Learned estimates of DFT results for real and hypothetical materials (not simulated directly)

When the NbCr2/diamond (111) metal-semiconductor junction is calculated with ML-r²SCAN, the interface energy is 3.12 J/m^2.

When the (100) surface plane of tetragonal Ba8Ir2O21Sr6Ti2 [P-42m] is calculated with ML-r²SCAN, the E_surf is 0.88 J/m^2.

When a-Al2O3 with a largely disordered VTl overlayer is calculated with ML-r²SCAN (remark: a learned potential made the glass; this method failed a lab check), the effective metal work function is 3.89 eV.

We ran ML-r2SCAN+rVV10 on the (11-1) surface plane of monoclinic hafnium orthosilicate [P2_1/c] and found that its VBM depth below vacuum is 7.79 eV.

When a-Al0.7B0.3O0.91N0.39 in contact with 4H-SiC is calculated with ML-r2SCAN with hybrid band edges (remark: a learned potential made the glass; this method failed a lab check), the conduction band discontinuity (Al0.7B0.3O0.91N0.39 relative to 4H-SiC) is 1.29 eV.

We ran ML-r2SCAN+U on the (01-2) surface of FeCoCu2Bi2O8 [P-1] (from the bulk band edges) and found that its VBM depth below vacuum is 5.57 eV.

When monoclinic As2Bi4Fe7Se11 [Pc] is calculated with ML-r²SCAN, the modulus of elasticity in shear is 18.3 GPa.

We ran ML-r²SCAN on cubic O3Rb2Sn2 [I2_13] and found that its ε∞ (r2SCAN) is 4.29.

When the Al0.6875Ga0.3125As0.875P0.125/InxGa1−xAs (x = 0.125) interface on a (001) GaAs substrate is calculated with ML-HSE06 + SOC (remark: this method failed a lab check), the CBO (In0.125Ga0.875As relative to Al0.6875Ga0.3125As0.875P0.125) is -0.36 eV.

We ran ML-r²SCAN on rhombohedral IrLi6O6Rb [R-3m] (remark: without LO-TO splitting) and found that its highest phonon wavenumber at q = 0 (without LO–TO splitting) is 697 cm⁻¹.

We ran ML-r2SCAN+rVV10 on monoclinic rubidium hexachloroantimonate(V) [C2/c] and found that its CBM effective mass is 1.74 m₀.

When Pt3Sn (111)/S-terminated Ti2SC (0001) is calculated with ML-r2SCAN+rVV10 (remark: this method failed a lab check), the work of separation (WoS) is 1.56 J/m^2.